{"compound": "CsS(011)/tantalum(V) nitride (001)", "method": "ML-r2SCAN+rVV10", "shortest interatomic distance across the interface [Å]": 2.63}